# Neural-network predictions for real and hypothetical materials (not first-principles results)

[ML-DFT-r2SCAN] AlInZn2Se2S2 (P1): Fröhlich polaron coupling constant for holes = 1.91
[ML-r2SCAN shifted to the HSE06 gap] Cs3RbW2O8 (P1): 589 nm birefringence = 0.0169
[ML-DFT-r2SCAN] Y8Cu (Immm): ρ × λ (worst axis) = 49.0 ×10⁻¹⁶ Ω m²
[ML-DFT-HSE06] Sn3Zn3Cu6Se4S8 (Cm), lithium-for-zinc substitution (remark: further charges may be stable): (-/0) thermodynamic transition level below the conduction band edge = 0.89 eV
[ML-r2SCAN+U+rVV10 shifted to the HSE06 gap] VTl2RbCl5 (Immm): estimated excess of the optical onset over the energy gap = 0.234 eV
[ML-DFT-r2SCAN] Cs3Mg4Ta6Te24 (P-1): C13 = 11 GPa
[ML-r2SCAN with HSE06 band edges] ZnGeAsP (Cc), Al on Zn's site (remark: further charges may be stable): (0/+) thermodynamic transition level below the conduction band edge = 0.00 eV
[ML-DFT-r2SCAN] Fe3TaHf5 (P63/mcm): volumetric mass density = 13.1 g/cm3